Neural-network predictions for real and hypothetical materials (not calculations).

[ML-r2SCAN] TaNbMn2Al2 in Amm2 (remark: probably metallic, and in good metals electrons carry most of the heat): minimum lattice thermal conductivity = 1.19 W m-1 K-1
[ML-r²SCAN+rVV10] Zn2IrAs in P2_1/c, no. 14: magnetic moment = 0.000 Bohr magnetons per atom
[ML-r2SCAN] Hf2Dy2O7 pyrochlore, neutral vacant dysprosium site (Va_Dy), dysprosium chemical potential at its upper limit: formation energy without structural relaxation = 15.8 eV
[ML-r2SCAN] ORu5 in P2/m, no. 10, (001) face: isotropic part of the surface stress tensor (positive for tension) = 2.36 N/m
[ML-r²SCAN+rVV10] C20H24CdCl2N4O10 in P-1, no. 2: energy separation between the two highest valence bands = 0.073 eV
[ML-r2SCAN] Sn2YPd2 in Pmmn, no. 59: lowest free-carrier plasma energy = 2.95 eV
[ML-r2SCAN] Zn2Pt3Cu4 in C2/m: worst-axis resistivity scaling figure of merit ρ0 × λ = 13.6 ×10⁻¹⁶ Ω m²
[ML-r2SCAN] CaBa3Se2O9 in P-3m1, no. 164: elastic constant C11 = 201 GPa
[ML-r²SCAN+rVV10 shifted to the HSE06 gap] AgBiS2 in Pnma, no. 62: estimated offset of the absorption onset above the band gap = 0.247 eV
[ML-r2SCAN] TaAlCuCr in P4/nmm, no. 129: ρ × λ (best axis) = 12.3 ×10⁻¹⁶ Ω m²
[ML-r²SCAN+rVV10 shifted to the HSE06 gap] CHInN7 in P2_12_12_1, no. 19: direct absorption coefficient at 589 nm = 0.0 per μm
[ML-r²SCAN+rVV10 with HSE06 band edges] GaNa3Cs6Sb4 in P6_3/mmc, no. 194, sodium on the gallium site (Na_Ga), under the most favorable growth conditions for the defect (remark: further charges may be stable): defect formation energy at the valence band maximum (q = 0) = 1.40 eV
[ML-r2SCAN] V7MoAs8Ir7Pt in R3m, no. 160: N(EF) = 0.360 per eV per atom
[ML-r²SCAN+U and HSE06] Sr4NiO6 in R-3c: highest polar LO phonon frequency = 565 cm⁻¹
[ML-r2SCAN] Zn3Ir2Ca2 in C2/m, no. 12: minimum Drude plasma frequency over polarization directions = 2.90 eV
[ML-r2SCAN] Co5GaB2 in Immm: abs. cross section per particle volume (small sphere in water, 700–1350 nm) = 4.70 μm²/μm³